compound & symmetry & case & method & remark & defect formation energy at the valence band maximum (q = -1) [eV] \\
\hline
MgZn3Se4 & P-43m & F on Se's site, in the growth that favours it most & ML-r²SCAN+rVV10 with HSE06 band edges & further charges may be stable & 4.5 \\
triclinic Cu₂WO₄ & P1̄, #2 & hydrogen interstitial defect (Hᵢ), in the growth environment that most promotes this defect & ML-r²SCAN with HSE06 band edges & further charges may be stable & 3.5 \\